Machine-learning estimates, not calculations

At the ML-predicted HSE06 level, F on O's site next to P on O's site in monoclinic ZrO2 shows a binding energy (positive if they attract) (F_O(+1) + P_O(-1) → F_O–P_O(0)) of 0.45 eV. According to estimated HSE06, a nearest-neighbor pair of C substituting for O and As at an Al site in α-Al2O3 (remark: shallow levels aren't counted) has a thermodynamic +6/+5 level above the valence band of 0.81 eV. At the ML-HSE06 level, a vacancy left by a missing O atom immediately neighbouring one Mn atom in an interstitial position in monoclinic HfO2 (remark: shallow levels aren't counted) shows a (+6/+5) level measured from the valence band maximum of 0.99 eV. According to estimated HSE06, Fe atom at an interstitial site in charge state +3 in Sc2O3 (Ia-3) (bixbyite) has a hopping barrier for long-range diffusion of 1.55 eV.